About these data: all values are estimated by a machine-learned model of the named method and are neither calculated nor measured. Some random noise has been added.

Density functional theory with ML-estimated r2SCAN meta-GGA puts the relaxed separation work for Au (111) on Re-terminated ReB2 (0001) with 5.9 atoms/nm² of silicon between them (remark: not checked against measurements) at 2.39 J/m2.
In the ML-estimated r2SCAN meta-GGA description of Bi (0001) bonded to PtSi (111) with chlorine at 1 monolayer coverage in between (remark: not checked against measurements), the interfacial work of separation (both surfaces relaxed, impurity retained by the one that binds it more strongly) is about 0.0 J/m2.
This section concerns the Os (0001)/Nb2O5 (111) interface with 4.0e14 hydrogen atoms per square centimetre (remark: this method failed a lab check: a work of adhesion's change between two substrates), whose relaxed separation work in ML-estimated r2SCAN+rVV10 is 1.61 J/m2.
If you need the relaxed work of adhesion for the Cu (001)/TaN-terminated Ta2N (-12-11) junction incorporating 0.44 ML of hydrogen (remark: this method has passed no lab check, and failed one on pairs that react), ML-estimated r2SCAN+rVV10 gives 2.4 J/m2.
Q: What is the ML-estimated r2SCAN+rVV10 relaxed work of adhesion for the Pb (111)/Nb-terminated NbB2 (0001) interface after the addition of nitrogen at a coverage of 1 ML (remark: this method has passed no lab check, and failed one on pairs that react)? A: 1.35 J/m2.
Estimated separation energy per unit area (after relaxation, impurity kept on the side that minimizes the energy) for the Zn (0001)/corundum-structured Al2O3 (0001) boundary decorated with 11.5 chlorine atoms per square nanometre (remark: not checked against measurements) (ML-estimated r2SCAN meta-GGA): 0.56 J/m2.
